Estimated by a model fitted to DFT

estimated HSE06 run on monoclinic HfO2 (P21/c), extra Hf atom between lattice sites as a nearest neighbour of Al occupying one Hf site finished: fixed-charge binding energy (q = +1) = 1.73 eV
estimated HSE06 run on α-Al2O3, Ga_O-Cu_i pair finished: binding energy associated with Ga_O(-2) + Cu_i(+1) → Ga_O–Cu_i(-1) = 1.98 eV